Estimates for ideal, clean interfaces

formula, method, remark, result
I-42m Cu2ZnSiTe4(001) on Fdd2 Sr3As4(110), estimated r2SCAN+rVV10, -, separation work 0.78 J m⁻²
NbPd3(001) (I4/mmm)/SrHfO3(101) (Pnma) interface, estimated r2SCAN+rVV10, this method failed a lab check: work of separation, separation work 2.51 J m⁻²
PrPt2(100) (Fd-3m)/LaMg(100) (Pm-3m) interface, estimated r2SCAN+rVV10, -, separation work 3.03 J m⁻²
V(100) (Im-3m)/LuIr2(100) (Fd-3m) interface, estimated r2SCAN+rVV10, -, separation work 5.05 J m⁻²
ThNi2(10-11) (P6/mmm)/Pd4S(100) (P-421c) interface, estimated r2SCAN+rVV10, -, separation work 3.74 J m⁻²
C(0001) (P63/mmc)/SrGa4O7(110) (C2/c) interface, estimated r2SCAN+rVV10, this method failed a lab check: work of separation, separation work 0.31 J m⁻²
Hf(0001) (P63/mmc)/BaTiO3(100) (P4mm) interface, estimated r2SCAN+rVV10, this method failed a lab check: work of separation, separation work 3.13 J m⁻²
Ta2Si(112) (I4/mcm)/MoC(11-20) (P-6m2) interface, estimated r2SCAN+rVV10, -, separation work 5.52 J m⁻²
Cs(110) (Im-3m)/LaNi2(110) (Fd-3m) interface, estimated r2SCAN+rVV10, -, separation work 0.57 J m⁻²
YPt2(111) (Fd-3m)/VIr3(111) (Pm-3m) interface, estimated r2SCAN+rVV10, -, separation work 4.26 J m⁻²
BaPd(010) (Cmcm)/Ta3B2(100) (P4/mbm) interface, estimated r2SCAN+rVV10, -, separation work 2.39 J m⁻²
P6/mmm YbSi2(10-11) on P6/mmm YSi2(10-11), estimated r2SCAN+rVV10, -, separation work 1.76 J m⁻²
Cs2TeCl6(110) (Fm-3m)/PrAlO3(11-20) (R-3c) interface, estimated r2SCAN+rVV10, -, separation work 0.77 J m⁻²
P2/c ScNbO4(010) on P2/c MgWO4(010), estimated r2SCAN+rVV10, -, separation work 1.76 J m⁻²
YCuS2(100) (Pnma)/SrP(10-10) (P-62m) interface, estimated r2SCAN+rVV10, -, separation work 0.99 J m⁻²
CoB(001) (Pnma)/Ba2Nb5O9(001) (P4/mmm) interface, estimated r2SCAN+rVV10, -, separation work 1.96 J m⁻²
Pa(110) (I4/mmm)/Sb2S3(100) (Pnma) interface, estimated r2SCAN+rVV10, this method failed a lab check: work of separation, separation work 3.29 J m⁻²
ZrO2(101) (P42/nmc)/GaSe(0001) (P63/mmc) interface, estimated r2SCAN+rVV10, -, separation work 0.48 J m⁻²
Au(100) (Fm-3m)/NiSb2(110) (Pnnm) interface, estimated r2SCAN+rVV10, -, separation work 2.14 J m⁻²
Fm-3m PtIn2(110) on P63/mmc GaSe(0001), estimated r2SCAN+rVV10, this method failed a lab check: work of separation, separation work 0.36 J m⁻²
Fm-3m Cu(110) on P6222 CrSi2(10-10), estimated r2SCAN+rVV10, this method failed a lab check: work of separation, separation work 3.72 J m⁻²
F-43m ZnS(110) on P2/c LuTaO4(010), estimated r2SCAN+rVV10, -, separation work 0.48 J m⁻²
Rb2S(111) (Fm-3m)/SiC2N4(111) (Pn-3m) interface, estimated r2SCAN+rVV10, -, separation work 1.07 J m⁻²
P63/mmc Ru(10-10) on Fm-3m CdO(100), estimated r2SCAN+rVV10, this method failed a lab check: work of separation, separation work 1.88 J m⁻²
P4/mmm FePt(101) on I4/mmm KAgO(110), estimated r2SCAN+rVV10, this method failed a lab check: work of separation, separation work 0.63 J m⁻²
NbPd3(101) (I4/mmm)/InBi(001) (P4/nmm) interface, estimated r2SCAN+rVV10, -, separation work 2.54 J m⁻²
LiCl(110) (rock salt type)–K(110) interface, estimated r2SCAN+rVV10, this method failed a lab check: a work of adhesion's change between two substrates, ideal work of separation (W_sep) 0.33 J m⁻²
Gd2BiO2(001) (I4/mmm)/CaAg(010) (Cmcm) interface, estimated r2SCAN+rVV10, -, separation work 2 J m⁻²
Nb5Si3(110) (I4/mcm)/Nd(0001) (P63/mmc) interface, estimated r2SCAN+rVV10, -, separation work 2.99 J m⁻²
TaP(103) (I41md)/CaZnF4(112) (I41/a) interface, estimated r2SCAN+rVV10, this method failed a lab check: work of separation, separation work 0.73 J m⁻²
Rh(111) on TaN(11−20) (ε-TaN structure), estimated r2SCAN+rVV10, "this method has passed no lab check, and failed one on pairs that react", ideal work of separation (W_sep) 2.95 J m⁻²
Pnma Ir2Si(001) on P63/mmc Ta2AlC(0001), estimated r2SCAN+rVV10, -, separation work 5.6 J m⁻²